Rough figures, taken from calculations and perturbed at random.

The predicted interfacial segregation energy relative to bulk AlAs for Te_As at the AlAs/GaAs(001) interface (1.56·10¹⁴ at./cm²), using approximate r2SCAN, is about -0.01 eV.
Next is AgNi on amorphous HfO2 (remark: a learned potential made the glass), where approximate r2SCAN puts the W_sep (unrelaxed) at 0.8 J m⁻².
In the approximate r2SCAN description of a Ru (10-14) grain boundary with C at interstitial sites 1 and 3 and O at interstitial site 2, the segregation energy normalised per defect is about -1.12 eV.
The approximate r2SCAN functional places the association energy (energy released on pairing) for Sn_Ga^• + O_i^• ⇌ (Sn_Ga–O_i)^•• for a nearest-neighbor Sn_Ga–O_i pair in beta-gallium(III) oxide at about -0.7 eV.
Note on Cl on Se's site next to a vacancy of Zn in zinc-blende ZnSe (F-43m): association energy (energy released on pairing) for neutral defects with approximate HSE06 is about 2.73 eV.
The segregation energy at the most favourable site that approximate r2SCAN assigns to a solid solution of gold in iridium at a temperature of 800 K is about -1.0 eV.
For the association energy (energy released on pairing) for neutral defects of a nearest-neighbor F_O–N_O pair in zircon-type hafnium orthosilicate, approximate HSE06 yields about 4.3 eV.
Density functional theory with approximate r2SCAN with HSE06 band edges puts the barrier height Φ_Bp for YNi3 on InAlP2(001) (remark: this method failed its lab check) at 1.60 eV.
For the E_b(sol–vac) (attraction positive) of vacancy-mediated Pt diffusion on the Ag sublattice in elemental silver, approximate r2SCAN yields 0.0 eV.
For the yttrium fluoride (010) (Pnma)/Ba2ZnN2(001) (I4/mmm) heterojunction, the valence band offset of YF3 with respect to Ba2ZnN2 expected from approximate r2SCAN+rVV10 with HSE06 band edges is about -8.91 eV.
